{"formula": "tetragonal LaNbRu2", "sg": "P4/mmm", "xc": "ML-DFT (r2SCAN)", "plasma frequency [eV]": 4.28}
{"formula": "orthorhombic Cu5GaTh", "sg": "Pnma", "xc": "ML-DFT (r2SCAN)", "plasma frequency [eV]": 2.76}
{"formula": "monoclinic In7MoN10NdZn14", "sg": "C2", "xc": "ML-DFT (r2SCAN)", "plasma frequency [eV]": 2.33}
{"formula": "hexagonal La5Mn12N20Nb8", "sg": "P-62m", "xc": "ML-DFT (r2SCAN)", "plasma frequency [eV]": 1.44}
{"formula": "cubic GaIr2Li2Zn3", "sg": "Pn-3m", "xc": "ML-DFT (r2SCAN)", "plasma frequency [eV]": 5.90}
{"formula": "orthorhombic Fe2ScThY3", "sg": "Immm", "xc": "ML-DFT (r2SCAN)", "plasma frequency [eV]": 2.11}
{"formula": "AuGaSn", "sg": "P-1", "xc": "ML-DFT (r2SCAN)", "plasma frequency [eV]": 6.13}
{"formula": "orthorhombic Cu3YZr", "sg": "Cmcm", "xc": "ML-DFT (r2SCAN)", "plasma frequency [eV]": 3.43}
{"formula": "rhombohedral Ce3Co4Sm2Tl", "sg": "R3m", "xc": "ML-DFT (r2SCAN)", "plasma frequency [eV]": 1.82}
{"formula": "cubic AuCuIrMg", "sg": "F-43m", "xc": "ML-DFT (r2SCAN)", "plasma frequency [eV]": 5.55}
{"formula": "cubic Al4ScTi", "sg": "F-43m", "xc": "ML-DFT (r2SCAN)", "plasma frequency [eV]": 2.70}
{"formula": "tetragonal CrGaZnZr", "sg": "P4mm", "xc": "ML-DFT (r2SCAN)", "plasma frequency [eV]": 3.52}
{"formula": "PdAlB", "sg": "P2/m", "xc": "ML-DFT (r2SCAN)", "plasma frequency [eV]": 5.21}
{"formula": "tetragonal FePt5Y8", "sg": "I-4", "xc": "ML-DFT (r2SCAN)", "plasma frequency [eV]": 1.77}
{"formula": "orthorhombic AlIrTaV", "sg": "Pmmm", "xc": "ML-DFT (r2SCAN)", "plasma frequency [eV]": 3.77}
{"formula": "CaIn2Si6", "sg": "P6/mmm", "xc": "ML-DFT (r2SCAN)", "plasma frequency [eV]": 6.31}
{"formula": "cubic Br16Cs2FeMn3", "sg": "P-43m", "xc": "ML-r2SCAN+U", "plasma frequency [eV]": 0.85}
{"formula": "hexagonal BeNi3Ti2", "sg": "P63/mmc", "xc": "ML-DFT (r2SCAN)", "plasma frequency [eV]": 3.36}
{"formula": "CaFeRh", "sg": "Imma", "xc": "ML-DFT (r2SCAN)", "plasma frequency [eV]": 3.58}
{"formula": "monoclinic AsCu8Hf2", "sg": "C2/m", "xc": "ML-DFT (r2SCAN)", "plasma frequency [eV]": 3.47}
{"formula": "W2Ni3Si", "sg": "P63/mmc", "xc": "ML-DFT (r2SCAN)", "plasma frequency [eV]": 2.76}
{"formula": "orthorhombic Ca9MgZn12Zr2", "sg": "Immm", "xc": "ML-DFT (r2SCAN)", "plasma frequency [eV]": 3.07}
{"formula": "orthorhombic Cr6Sc5Zn4", "sg": "Immm", "xc": "ML-DFT (r2SCAN)", "plasma frequency [eV]": 1.92}
{"formula": "monoclinic Ca8CuZn2", "sg": "C2/m", "xc": "ML-DFT (r2SCAN)", "plasma frequency [eV]": 2.67}